# Machine-learning estimates for materials that may not exist (not simulated directly)

At the ML model of the bands' velocities (r2SCAN, with PBEsol's spin-orbit correction) level, PtBi4 (I41/a) shows a ħω_p (r²SCAN) of 3.61 eV. According to ML-r²SCAN, Co7Zn3 (C2/m) has a plasma frequency of 6.04 eV.